Calculated results with some random noise added

Formula & Symmetry & System & Theory & Remark & Result \\
\hline
HfO2 & Pca21 & Al on the Hf sublattice immediately neighbouring Y at a site normally held by Hf & approximate HSE06 & - & 0/-2 charge-state transition energy above the VBM 1.22 eV \\
4H-SiC & P63mc & Mg occupying one Si site and O at a site normally held by C side by side & approximate HSE06 & - & binding energy for Mg_Si(-2) + O_C(+2) → Mg_Si–O_C(0) 3.63 eV \\
theta-Al2O3 & - & N_O-V_Al pair & approximate HSE06 & N_O–v_Al(-4) may not be converged; N_O–v_Al can rearrange into a lower defect; v_Al(-3) may not be converged & binding energy (positive if they attract) (N_O(-1) + v_Al(-3) → N_O–v_Al(-4)) -1.66 eV \\
silicon & - & Zn on the Si sublattice immediately neighbouring Zn substituting for Si & approximate HSE06 & - & binding energy of the complex formed via Zn_Si(-1) + Zn_Si(-1) → Zn_Si–Zn_Si(-2) 1.37 eV \\
HfZrO4 & Pc & interstitial P diffusion, ordered ferroelectric, charge +5 & approximate r2SCAN & r2SCAN's barrier changed by -0.33 eV from the smaller supercell to the larger, so it may not be converged in the cell's size & diffusion barrier (along [1 0 0]) 1.21 eV \\
wurtzite GaN & - & complex of substitutional As on the N site and the Mg_Ga substitutional defect at nearest-neighbour separation & approximate HSE06 & As_N–Mg_Ga can rearrange into a lower defect & binding energy (positive if they attract) (Fermi level at mid-gap) -0.23 eV \\
rutile GeO2 & - & Cl on interstitial sites in charge state -1 & approximate HSE06 & In r2SCAN a form with the displaced host atom further from the guest, or the host further rearranged, lies up to 0.3 eV below the lowest compact form & long-range migration barrier (along [0 0 1]) 0.26 eV \\